ML estimates for real and hypothetical materials (not first-principles results)

Compound  Symmetry  Case  Theory  Remark  Result
Ba2ZnGe2O7  P-421m  Li on Zn's site, in the growth that favours it most  ML-r2SCAN with HSE06 band edges  further charges may be stable  formation energy ΔE<sub>f</sub> with the Fermi level at the center of the bandgap 0.56 eV
ordered AgBiSe<sub>1.5</sub>S<sub>0.5</sub>  C2, no. 5  -  ML-r2SCAN+rVV10  -  CBM effective mass 0.268 m₀
Lu<sub>32</sub>H<sub>34</sub>Br<sub>4</sub>O<sub>2</sub>  P-1, no. 2  -  ML-r2SCAN+rVV10  -  estimated energy band gap 0.00 eV
Li<sub>3</sub>Ho<sub>5</sub>S<sub>8</sub>  P4<sub>2</sub>nm, no. 102  -  ML-r2SCAN meta-GGA  -  shear modulus 50 GPa
BaSnF6 (barium hexafluorostannate)  Fm-3m, cubic  -  ML-r2SCAN meta-GGA  -  ε<sub>s</sub> 4.68
Sc<sub>24</sub>Se<sub>4</sub>S<sub>5</sub>O<sub>15</sub>  C2/m, no. 12  -  ML-HSE06 hybrid DFT  -  estimated energy band gap 0.00 eV
La7Se10  Cmcm  -  ML-r2SCAN meta-GGA  -  estimated energy band gap 0.00 eV
Ca2Te7ZnAs3  I-4m2  -  ML-r2SCAN meta-GGA  -  estimated energy band gap 0.00 eV